| Crystal | Space group | Theory | Predicted energy gap [eV] |
|---|---|---|---|
| MgZrFeW2 | P4/mmm | ML-r²SCAN | 0.00 |
| monoclinic W2LaO6 | C2/m | ML-r²SCANh | 1.42 |
| triclinic PuTlI2Br8 | P-1 | ML-r²SCAN+rVV10 | 0.49 |
| monoclinic Na7C8S3 | C2/c | ML-r²SCAN | 0.00 |
| Ti2Fe2CoPtGa2 | P-4m2 | ML-r²SCAN | 0.00 |
| orthorhombic GaLa3C3 | Cmcm | ML-r²SCAN | 0.00 |
| NiNb2O6 | P4/mmm | ML-r²SCAN | 1.14 |
| Ir2GaGe | Pmn21 | ML-r²SCAN | 0.00 |
| triclinic Ag4TeS5 | P-1 | ML-r²SCAN | 0.81 |
| Y2IrSn4 | Amm2 | ML-r²SCAN | 0.00 |
| orthorhombic Ta8NiSe8 | Pnma | ML-r²SCAN | 0.00 |
| tetragonal Sn3Rh | P4/mmm | ML-r²SCAN | 0.00 |